monoclinic H22C18BrN3O5 [P21/m]
functional: ML-r²SCAN+rVV10, averaged at 300 K
average effective mass of holes: 8.6 mₑ

CdAlAsS [R3m], interstitial S, in the growth that favours it most
functional: ML-r²SCAN+rVV10 with HSE06 band edges
remark: further charges may be stable
defect formation energy E^f for a mid-gap Fermi level: 2.38 eV

Pd5Te8Se2 [Cm]
functional: ML-r²SCAN+rVV10
ωp: 3.32 eV

Os(0001) contact to ML phosphorene
functional: ML-r²SCAN+rVV10 with HSE06 band edges
remark: this method failed a lab check
Schottky barrier height for electrons: 0.45 eV

rhombohedral GaSiS(10-17) surface [R-3m]
functional: ML-r²SCAN+rVV10
IP: 5.49 eV

monolayer WSi2N4 on RuO2(110)
functional: ML-r²SCAN+rVV10 with HSE06 band edges
remark: this method failed a lab check
Schottky barrier height for electrons: 2.06 eV

orthorhombic NiAu6Zn5 [Immm], neutral vacancy on the Au sublattice, Au-rich
functional: ML-r²SCAN
E_form: 0.41 eV

amorphous SnO0.8N0.8–4H-SiC interface
functional: ML-r²SCAN with hybrid band edges
remark: a learned potential made the glass; this method failed a lab check
electron barrier from the semiconductor into the insulator: -1.44 eV

monoclinic ZnCd2F6 [P21]
functional: ML-r²SCAN+U and HSE06
electronic dielectric constant: 2.40

Ag(111) on LaOCl(001) (matlockite structure)
functional: ML-r²SCAN+rVV10 with HSE06 band edges
Schottky barrier height for electrons: 1.64 eV

tetragonal Y2MgFeC(001) surface [P4/mmm]
functional: ML-r²SCAN
electron work function: 3.39 eV

monoclinic H22C16Br3N3O5 [P2/m]
functional: ML-r²SCAN+rVV10
K0: 14.3 GPa

AlLuHfMgOx glass (Al:Lu:Hf:Mg = 39:26:23:12)
functional: ML-r²SCAN with HSE06's shift
remark: a learned potential made the glass; this method failed a lab check
predicted Tauc band gap: 5.65 eV

hexagonal Sc3Rb2B4N3(10-14) surface [P63/mmc]
functional: ML-r²SCAN
electron work function: 2.33 eV

P4/nmm WO3(001) on Fm-3m AgCl(100)
functional: ML-r²SCAN+rVV10 with HSE06 band edges
hole barrier from the film into the substrate: -1.73 eV

CuReN2 [P-6m2], (10-11) surface
functional: ML-r²SCAN+rVV10
IP: 4.87 eV